Estimated by a model fitted to DFT

| compound | symmetry | case | theory | migration energy [eV] |
|---|---|---|---|---|
| ZrO2 | P42/nmc | interstitial W, q = +4, tetragonal | surrogate r2SCAN | 2.21 |